Values estimated by a neural network for materials that may not exist (not calculations)

crystal  space group  theory  ΔEf [eV per atom]
NO2F  Im-3, cubic  ML-r2SCAN  -0.4
CsHfAs2Se5  P-3m1, trigonal  ML-r²SCAN+rVV10  -0.8
KSr20MoSe19O3  P2_1, monoclinic  ML-r²SCAN+rVV10  -2.2
CaAgMgSiSe4  Pnma, orthorhombic  ML-r2SCAN  -1.1